Estimates from a network trained on simulations for real and hypothetical materials (not simulated directly).

When C7H6ClNO4S (space group #2) is calculated with ML-r²SCAN+rVV10, the formation energy is -0.34 eV per atom.